Estimated by a model fitted to DFT

ML-r²SCAN+rVV10 predicts that a film of tetragonal TiAl(101) on rhombohedral Ni<sub>3</sub>S<sub>2</sub>(10-11) has a work of separation of 2.7 J/m².